Predictions of a model fitted to DFT for real and hypothetical materials (not simulated directly)

ML-r2SCAN meta-GGA run on Ti₆ZnBi₂ in P-62m finished: wavelength of the dip in reflectivity = 519 nm
ML-r2SCAN meta-GGA run on Hf₂PuZn in Pmn2₁ finished: wavelength of the dip in reflectivity = 481 nm
ML-r2SCAN meta-GGA run on Y₃Cu₄Zn₄ in I-43m finished: wavelength of the dip in reflectivity = 426 nm
ML-r2SCAN meta-GGA run on Sr₃RhV in Cmcm finished: wavelength of the dip in reflectivity = 463 nm
ML-r2SCAN meta-GGA run on La₂SiP₃Pt₄ in I4/mmm finished: wavelength of the dip in reflectivity = 628 nm
ML-r2SCAN meta-GGA run on Sr₅Mn₁₅ZnIn₃Pd₁₈ in C2/m finished: wavelength of the dip in reflectivity = 514 nm
ML-r2SCAN meta-GGA run on Al₈Ni₂Zn₃ in Cmmm finished: wavelength of the dip in reflectivity = 690 nm
ML-r2SCAN meta-GGA run on LaCa₂YPd in P4/mmm finished: wavelength of the dip in reflectivity = 462 nm
ML-r2SCAN meta-GGA run on La3Rh4Zn4 in Immm finished: wavelength of the dip in reflectivity = 576 nm
ML-r2SCAN meta-GGA run on Zr₆Nb₄P₅C₅ in Imm2 finished: wavelength of the dip in reflectivity = 502 nm
ML-r2SCAN+rVV10 run on Sr₄AcLa₂Te₇ in R3m finished: wavelength of the dip in reflectivity = 676 nm
ML-r2SCAN meta-GGA run on VNb₂Zn in Fm-3m finished: wavelength of the dip in reflectivity = 475 nm